the β-Al0.75In0.25GaO3/β-Al0.5In0.5GaO3 heterojunction grown on β-Al1.25Ga0.75O3(010) was studied in an ML model of a dielectric-dependent hybrid + SOC (remark: this method failed a lab check), where its valence-band offset (β-Al0.75In0.25GaO3 minus β-Al0.5In0.5GaO3) equals -0.22 eV. KTa0.5Nb0.5O3/PbTiO3 on Ba0.5Ca0.5TiO3(001) was studied in an ML model of a dielectric-dependent hybrid + SOC (remark: this method failed a lab check), where its valence-band offset (KTa0.5Nb0.5O3 minus PbTiO3) equals -1.28 eV.